Values estimated by a neural network for known or invented materials:

ML-r2SCAN+rVV10 with HSE06 band edges predicts that orthorhombic BaB2Se6 (001) covered by tetragonal ZnF2 (110) has a valence band offset (ZnF2 relative to BaB2Se6) of -4.02 eV.
ML-r2SCAN gives OsTa on a-ZrO2 (remark: a learned potential made the glass; this method failed a lab check) a gate electrode EWF of 4.05 eV.
ML-r2SCAN+rVV10 predicts that the (010) surface plane of AgGe3Te4 (space group Cmmm) has a work function Φ of 4.74 eV.
ML-r2SCAN with HSE06's shift gives melt-quenched amorphous Al14.2P10.8Si8.8O66.1 (remark: a learned potential made the glass; this method failed a lab check) a predicted Tauc gap energy ET of 7.01 eV.
ML-r2SCAN with HSE06's shift gives melt-quenched amorphous HfTeSe (atomic ratio Hf:Te:Se = 16:38:46) (remark: a learned potential made the glass; this method failed a lab check) a predicted Tauc gap energy ET of 1.01 eV.
ML-r2SCAN predicts that a stack with a mixed oxide of radium (50%) and ytterbium (50%) between amorphous SiO2 and amorphous HfO2 (remark: a learned potential made the glass; this method failed a lab check; the HfO2 is largely crystalline) has a ΔVT of -0.773 V.
ML-r2SCAN gives GdMgIr (space group Pnma) a predicted bandgap of 0.00 eV.
ML-r2SCAN predicts that crystalline Zr3Bi on amorphous Al2O3 (remark: a learned potential made the glass; this method failed a lab check) has a gate electrode EWF of 3.63 eV.
ML-r2SCAN+rVV10 gives the hexagonal ZnO (0001)B/tetragonal CuGaSe2 (101) interface (remark: this method failed a lab check) an ideal work of separation of 1.18 J/m².
ML-r2SCAN predicts that the (110) surface of Zn2MnGa (space group I4/mmm) has a work function Φ of 4.34 eV.
ML-r2SCAN+U gives Sb2CoO6 (space group P42/mnm) a bulk modulus of 202 GPa.
ML-r2SCAN predicts that LuZr2Pt3SnGeBi (space group C2221) has a rigidity modulus of 61 GPa.
ML-r2SCAN+rVV10 gives the (010) surface plane of Tl3Rh2O10H5 (space group Pmn21) a valence band maximum below the vacuum level of 5.37 eV.
ML-r2SCAN+rVV10 gives bilayer AsI3 (remark: this method failed a lab check) a W_sep of 0.209 J/m².
ML-DD-RSH-CAM predicts that Nb on Zr's site in ZrSnO4 (space group Cm) (remark: further charges may be stable) has a (+1/0) thermodynamic transition level above the valence band edge of 4.13 eV.
ML-HSE06 gives Ta4TeSe7S (space group P3m1) a predicted bandgap of 0.00 eV.
ML-r2SCAN predicts that the (110) surface of TlHgCl3 (space group Pnma) has a surface energy σ of 0.15 J/m².
ML-r2SCAN+rVV10 predicts that the (110) surface of In2S3 (space group C2/c) (from the bulk band edges) has a valence band maximum below the vacuum level of 6.52 eV.
ML-HSE06 + spin-orbit coupling predicts that the junction between InAlP (87.5% In) and Al0.6875Ga0.3125As0.75Sb0.25 on a (001) InP substrate (remark: this method failed a lab check) has a valence band offset (In0.875Al0.125P relative to Al0.6875Ga0.3125As0.75Sb0.25) of -0.48 eV.
ML-r2SCAN gives SnMg2Sb (space group P-6m2) a bulk modulus of 47.5 GPa.
ML-r2SCAN+rVV10 predicts that the cubic LiCl (100)/hexagonal Mg (0001) interface (remark: this method failed a lab check) has an ideal work of separation of 0.26 J/m².
ML-r2SCAN+rVV10 gives Al2Mg3N4 (space group C2/c) an effective mass of holes of 1.41 m_0.
ML-r2SCAN gives PdBaTeO6 (space group P312) (at 300 kelvin) a lattice thermal conductivity κ_pure of isotopically pure material of 8.3 W/(m K).
ML-r2SCAN predicts that KTaMoSe6 (space group P21) has an effective mass of holes of 1.72 m_0.
ML-HSE06 predicts that Re2CN4 (space group I4/mmm) has a predicted bandgap of 0.00 eV.
ML-r2SCAN gives the (10-11) surface plane of Al2Ti3 (space group R-3m) a work function Φ of 4.06 eV.
an ML model of a dielectric-dependent hybrid + spin-orbit coupling gives the junction between La0.5Y0.5LuO3 and KTaO3 on a (001) KTaO3 substrate (remark: this method failed a lab check) a valence band offset (La0.5Y0.5LuO3 relative to KTaO3) of 0.49 eV.
ML-r2SCAN with HSE06 band edges predicts that the Cl_O defect in GaLaO3 (space group R-3c) (remark: further charges may be stable) has a (+1/0) thermodynamic transition level above the valence band edge of 5.38 eV.
ML-r2SCAN+rVV10 predicts that the trigonal TiSe2 (0001)/MgIn2O4 (100) [Fd-3m] interface (remark: this method failed a lab check) has an ideal work of separation of 0.47 J/m².
ML-r2SCAN predicts that melt-quenched amorphous Sc14.1Y10.3Si9.9La3.8O62 (remark: a learned potential made the glass) has a form. energy of -3.47 eV/atom.
ML-r2SCAN+rVV10 predicts that 1L-PtTe2 supported on Zn (0001) has an unrelaxed separation energy per unit area of 0.58 J/m².
ML-r2SCAN gives the (210) surface plane of PtPd3Ti2 (space group Cmmm) a surface energy σ of 1.93 J/m².